Formula	Symmetry	Method	Band gap E$_{g}$ neglecting spin-orbit coupling (r2SCAN) [eV]
monoclinic CsPN$_{2}$	C2/c	ML-r2SCAN	3.90
KP2	C2/m	ML-r2SCAN	1.29
rhombohedral CoCr$_{7}$Br$_{12}$	R-3	ML-r2SCAN	0.52
rhombohedral FrCs(ClO$_{4}$)$_{2}$	R-3m	ML-r2SCAN	6.54
CaMgH4	Cmc21	ML-r2SCAN	3.34
triclinic C$_{12}$H$_{16}$FNO$_{4}$	P-1	ML-r2SCAN	3.44
trigonal Rb$_{2}$BaMg$_{2}$Cl$_{8}$	P-31m	ML-r2SCAN	5.68
MgHBr	C2/m	ML-r2SCAN	4.85
tetragonal K$_{3}$NiCl$_{5}$	I4/mcm	ML-r2SCAN	2.38
triclinic ZrSeS$_{3}$Cl	P-1	ML-r2SCAN	1.41
monoclinic C$_{9}$H$_{14}$Cl$_{2}$OTi	P2$_{1}$	ML-r2SCAN	2.76
rhombohedral RbCrTe$_{2}$	R-3m	ML-r2SCAN	0.61
monoclinic Ti$_{3}$H$_{3}$NOS$_{2}$	P2$_{1}$/c	ML-r2SCAN	0.94
orthorhombic LaOH	Fddd	ML-r2SCAN	3.18
CaAgScTe₃	P2₁/m	ML-r2SCAN	0.55
Li4AgI5	R3m	ML-r2SCAN	3.14
orthorhombic Ca$_{4}$PNSe	Cmcm	ML-r2SCAN	1.18
orthorhombic Ba$_{5}$Sb$_{2}$Te$_{2}$	Pmn2$_{1}$	ML-r2SCAN	1.20
ReTe4Pd3Cl8	P2/c	ML-r2SCAN	0.82
orthorhombic AsGaSr$_{2}$S$_{5}$	Cmc2$_{1}$	ML-r2SCAN	1.72
cubic TlPd$_{3}$O$_{4}$	Fm-3m	ML-r2SCAN	1.07
Al3Si2O7(OH)3	P-1	ML-r2SCAN	6.53
trigonal Mg$_{4}$Si$_{5}$Ge$_{5}$O$_{24}$	P31m	ML-r2SCAN	3.99
C17H12ClF5N2	P1	ML-r2SCAN	3.44